Estimated by a model fitted to DFT

compound & theory & remark & ideal work of separation [J/m²] \\
\hline
cubic zirconium dodecaboride (100) on α-MoGe$_{2}$ (101) & ML-predicted r2SCAN+rVV10 & - & 2.6 \\
YB-ended aluminium diboride-structured yttrium diboride (11$\bar{2}$1) covered by iron (110) & ML-predicted r2SCAN+rVV10 & this method has passed no lab check, and failed one on pairs that react & 4.1 \\
cation-ordered rock-salt lithium orthoniobate (100) on cubic titanium nickel tin (100) & ML-predicted r2SCAN+rVV10 & - & 0.9 \\
P6/mmm ThIr5(0001) on Pm-3m Ti3InN(111) & ML-predicted r2SCAN+rVV10 & - & 6.1 \\
tetragonal iron platinum (101) on orthorhombic dicalcium silicate (100) & ML-predicted r2SCAN+rVV10 & this method failed a lab check: work of separation & 0.6 \\
cubic lutetium monosulfide (100) on cubic hafnium dodecaboride (100) & ML-predicted r2SCAN+rVV10 & - & 2.9 \\
P63/mmc Ru(0001) on Fm-3m Co2FeGa(111) & ML-predicted r2SCAN+rVV10 & - & 4.8 \\
Al-ended 211 MAX-structured Ti$_{2}$AlC (0001) covered by hafnium (0001) & ML-predicted r2SCAN+rVV10 & this method has passed no lab check, and failed one on pairs that react & 3.5 \\
fcc platinum (111) on silica (101) (P4$_{1}$2$_{1}$2) & ML-predicted r2SCAN+rVV10 & this method failed a lab check: work of separation & 1.7 \\
orthorhombic nickel monosilicide (001) on fcc aluminum (110) & ML-predicted r2SCAN+rVV10 & - & 2.5 \\
trigonal tantalum hemicarbide (0001) on rhombohedral chromium tribromide (0001) & ML-predicted r2SCAN+rVV10 & this method failed a lab check: work of separation & 0.8 \\
cubic tantalum nitride (100) on orthorhombic germanium selenide (001) & ML-predicted r2SCAN+rVV10 & this method failed a lab check: work of separation & 0.9 \\
olivine-structured beryllium aluminate (101) covered by rhenium (0001) & ML-predicted r2SCAN+rVV10 & this method failed a lab check: a work of adhesion's change between two substrates & 1.7 \\
TiSi2-type RuAl$_{2}$ (001) on scheelite-type SrZnF$_{4}$ (001) & ML-predicted r2SCAN+rVV10 & - & 0.9 \\
cubic cobalt aluminide (100) on cubic strontium fluoride (111) & ML-predicted r2SCAN+rVV10 & this method failed a lab check: work of separation & 0.9 \\
Fd-3m Bi2Ru2O7(100) on Fm-3m Ir(100) & ML-predicted r2SCAN+rVV10 & - & 2.4 \\